Values estimated by a neural network for materials that may not exist

Crystal, Symmetry, Theory, Optical absorption per unit volume of a small spherical particle in water between 700 and 1350 nm [μm²/μm³]
SnZnSc2, P4/mmm, ML-r2SCAN, 6.64
Sc8Y8TeAs, P-62m, ML-r2SCAN, 5.69
AuCo2Ga2, P4/mbm, ML-r2SCAN, 4.62
Bi2PdGa8, C2/m, ML-r2SCAN, 2.41
Au2Mg5, Ibam, ML-r2SCAN, 3.03
InNi4La2Si3, P-4m2, ML-r2SCAN, 7.69
Sr6Nd3CoAg9Bi15, P-4m2, ML-r2SCAN+rVV10, 7.64
Sn3Mg4Sr2Ge, P-4m2, ML-r2SCAN, 9.2